* TmCrGe (P-6m2): ML-r2SCAN meta-GGA bulk modulus 85 GPa
* Li2Cu3Te2Pt2O14 (P-31c): ML-DFT (PBEsol) bulk modulus 117 GPa